Estimates, from a fitted model

For each compound: ML-estimated second-order elastic constant C33 [gigapascals]; ML-estimated shear modulus [GPa]; ML-estimated Debye temperature [K]; ML-estimated atomic volume Ω [Å³ per atom]; ML-estimated Young modulus [gigapascals]
Tl2Co3O8 | 238 53 340 11.43 140
Ho3PW3Se9 | 133 38 235 22.0 90
AlZn2Ru2 | 275 80 397 13.69 210
TmNi2Si2C | 263 76 398 13.21 200
MgHBr | 24.2 15 267 18.61 37
Ba2RuS4 | 90 21 231 25.5 55
K2Cr10C3S19 | 95 31 329 18.23 75
ZrBe | 198 58 426 15.78 150
Ag4MgO3 | 178 23 230 14.42 61
Sr(HO)2 | 35.5 20 337 11.96 48
Mn0.95Mg0.05F2 | 159 31 400 13.03 80
SmNi2B2C | 264 77 465 11.14 200
Al0.45Sc0.55N | 355 140 812 10.53 340
Mg0.063C0.063Al0.8565Ga0.0175N | 321 100 838 10.87 250
TbPt2Nb2C | 323 77 286 16.23 210
CsGaO2 | 105 30 292 18.28 78
ZrRh2 | 317 80 330 16.00 230
Cd0.94Te0.06 | 68 18 173 22.8 51
Sr0.95Ba0.05IF | 26.3 16 193 26.4 39
Mg0.063Al0.874Ti0.0063Zr0.0567N | 324 100 841 10.81 270
Tm3Mn3Mg2Si | 112 44 279 20.4 110
Ni3Ru | 328 90 449 11.63 250
RbNiI3 | 35.4 7.0 121 35.3 19
As5Ge3 | 72 24 257 22.7 60
Na4NF | 64 23 405 16.42 55
Sm2S0.2Se0.8O2 | 180 57 340 18.34 140
Ti12GaCuO23 | 290 71 624 10.84 190
ScFeF6 | 82 28 381 14.38 59
YNi2B2Os | 330 100 453 12.00 270
LiLaF4 | 155 33 372 12.79 80
hexagonal Zn0.044Hf0.044Al0.912N0.92C0.08 (space group P63mc, #186) | 340 110 821 10.85 280
Al0.51Y0.49N | 226 72 552 12.97 190